Output of a DFT surrogate for materials that may not exist

With ML-r²SCAN+rVV10, we obtain for amorphous Cu78Ge22 oxide (remark: a learned potential made the glass) a density ρ of 5.27 g/cm^3.
With ML-r²SCAN+rVV10, we obtain for Y-Hf-Si-Al-O glass (cation ratio Y:Hf:Si:Al = 30:28:22:20) (remark: a learned potential made the glass) a density ρ of 5.52 g/cm^3.
With ML-r²SCAN+rVV10, we obtain for tantalum-arsenic-antimony-selenium glass (17 at.% Ta, 26 at.% As, 15 at.% Sb and 42 at.% Se) (remark: a learned potential made the glass) a density ρ of 6.09 g/cm^3.
With ML-r²SCAN+rVV10, we obtain for (Ta0.88Nb0.12)2O5 glass (remark: a learned potential made the glass) a density ρ of 7.06 g/cm^3.
Calculations on amorphous Ti63Nb37 oxide with ML-r²SCAN+rVV10 (remark: a learned potential made the glass) yield a density ρ of 4.19 g/cm^3.
With ML-r²SCAN+rVV10, we obtain for Si-Mg-La-O glass (cation ratio Si:Mg:La = 49:36:15) (remark: a learned potential made the glass) a density ρ of 3.43 g/cm^3.
Calculations on amorphous Si88Zr12 oxynitride with 57% N with ML-r²SCAN+rVV10 (remark: a learned potential made the glass) yield a density ρ of 3.15 g/cm^3.
With ML-r²SCAN+rVV10, we obtain for Al21.4Si16.8O54.4N7.4 glass (remark: a learned potential made the glass) a density ρ of 2.81 g/cm^3.
With ML-r²SCAN+rVV10, we obtain for amorphous As19Se46Te20S15 (remark: a learned potential made the glass) a density ρ of 4.42 g/cm^3.
With ML-r²SCAN+rVV10, we obtain for IGTO glass (Sn:Ga:In = 45:37:18) (remark: a learned potential made the glass) a density ρ of 6.26 g/cm^3.
Calculations on Zr23.4La14.4O49.8N12.4 glass with ML-r²SCAN+rVV10 (remark: a learned potential made the glass) yield a density ρ of 5.78 g/cm^3.
Calculations on glassy tungsten-iridium-platinum (56 at.% W, 39 at.% Ir and 5 at.% Pt) with ML-DFT-r2SCAN (remark: a learned potential made the glass) yield a density ρ of 16.50 g/cm^3.
With ML-r²SCAN+rVV10, we obtain for arsenic-tellurium-selenium glass (4 at.% As, 67 at.% Te and 29 at.% Se) (remark: a learned potential made the glass) a density ρ of 5.38 g/cm^3.
With ML-r²SCAN+rVV10, we obtain for Ta-Al-Si-O glass (cation ratio Ta:Al:Si = 49:31:20) (remark: a learned potential made the glass) a density ρ of 5.40 g/cm^3.
Calculations on amorphous Si91As5Al4 oxide with ML-r²SCAN+rVV10 (remark: a learned potential made the glass) yield a density ρ of 2.30 g/cm^3.
Calculations on germanium-tellurium-sulfur glass (46 at.% Ge, 11 at.% Te and 43 at.% S) with ML-r²SCAN+rVV10 (remark: a learned potential made the glass) yield a density ρ of 3.95 g/cm^3.
Calculations on indium-germanium-selenium glass (6 at.% In, 83 at.% Ge and 11 at.% Se) with ML-r²SCAN+rVV10 (remark: a learned potential made the glass) yield a density ρ of 5.32 g/cm^3.
With ML-r²SCAN+rVV10, we obtain for Si/Sr-doped Al2O3 glass (17 cation % Si and 6 cation % Sr) (remark: a learned potential made the glass) a density ρ of 3.09 g/cm^3.
With ML-DFT-r2SCAN, we obtain for amorphous Fe89B8C3 (remark: a learned potential made the glass) a density ρ of 7.49 g/cm^3.
Calculations on SnAs4 glass with ML-r²SCAN+rVV10 (remark: a learned potential made the glass) yield a density ρ of 5.40 g/cm^3.
With ML-r²SCAN+rVV10, we obtain for amorphous Ge8Se47Te45 (remark: a learned potential made the glass) a density ρ of 5.02 g/cm^3.
With ML-r²SCAN+rVV10, we obtain for amorphous As32Hf2Se66 (remark: a learned potential made the glass) a density ρ of 4.45 g/cm^3.
With ML-r²SCAN+rVV10, we obtain for amorphous La58S42 oxide (remark: a learned potential made the glass) a density ρ of 5.01 g/cm^3.
With ML-r²SCAN+rVV10, we obtain for germanium-silicon-tellurium glass (59 at.% Ge, 3 at.% Si and 38 at.% Te) (remark: a learned potential made the glass) a density ρ of 5.36 g/cm^3.
With ML-r²SCAN+rVV10, we obtain for Ga-Sn-Si-O glass (cation ratio Ga:Sn:Si = 41:30:29) (remark: a learned potential made the glass) a density ρ of 4.70 g/cm^3.
With ML-DFT-r2SCAN, we obtain for amorphous Co39Fe40Cr13Nb8 (remark: a learned potential made the glass) a density ρ of 8.08 g/cm^3.
Calculations on glassy titanium-strontium-copper-silicon (70 at.% Ti, 10 at.% Sr, 9 at.% Cu and 11 at.% Si) with ML-DFT-r2SCAN (remark: a learned potential made the glass) yield a density ρ of 4.43 g/cm^3.
With ML-r²SCAN+rVV10, we obtain for amorphous Ge76Na24 oxide (remark: a learned potential made the glass) a density ρ of 3.85 g/cm^3.
With ML-r²SCAN+rVV10, we obtain for Zr-Sr-Si-O glass (cation ratio Zr:Sr:Si = 46:32:22) (remark: a learned potential made the glass) a density ρ of 4.44 g/cm^3.
Calculations on germanium-arsenic-tellurium-selenium glass (33 at.% Ge, 20 at.% As, 3 at.% Te and 44 at.% Se) with ML-r²SCAN+rVV10 (remark: a learned potential made the glass) yield a density ρ of 4.60 g/cm^3.
With ML-r²SCAN+rVV10, we obtain for Zn-Ge-W-In-O glass (cation ratio Zn:Ge:W:In = 38:26:21:15) (remark: a learned potential made the glass) a density ρ of 5.74 g/cm^3.
With ML-r²SCAN+rVV10, we obtain for amorphous In49Ga31Ge10Zn10 oxide (remark: a learned potential made the glass) a density ρ of 6.07 g/cm^3.